Estimates, from a fitted model

Columns: ML-estimated atomic volume [Å³]; ML-estimated total thermal conductivity [W/(m K)]; ML-estimated highest phonon frequency [cm⁻¹]; ML-estimated linear thermal expansion coefficient [10⁻⁶/K]; ML-estimated volume modulus [GPa]
Ag$_{3}$Cr$_{3}$Ti$_{2}$O$_{10}$: 11.5 1.79 748 7.7 142
RuYSi: 18.3 12.7 352 10 110
PrSO: 18.8 3.14 518 12 98
PdDyNd: 26 6.6 153 14 63
Ga$_{20}$Cr$_{2}$Er: 17.3 12.0 279 18 81
HfRb$_{2}$O$_{3}$: 19.2 1.68 661 17 57
La$_{6}$Sr$_{4}$Se$_{13}$: 28 1.22 198 14 56
Fe3Te4Au2: 23 1.74 227 16 39.9
Ca$_{2}$NCl: 19.1 4.79 435 17 66
K4Hg9 (space group P21/m): 31 10.2 134 43 16.1
LiH$_{10}$C$_{5}$S$_{2}$NSe$_{2}$: 12.8 1.64 2992 26 10.7
Ag$_{2}$Rb$_{2}$GeO$_{4}$: 19.2 0.89 754 19 38.6
monoclinic CrK$_{2}$H$_{2}$F$_{8}$ (space group C2/m, monoclinic): 13.6 1.26 1477 25 22.4
Mg2As1.9P0.1O7: 11.7 4.78 1060 6.6 108
Br6CsTa: 34 0.488 239 36 9.4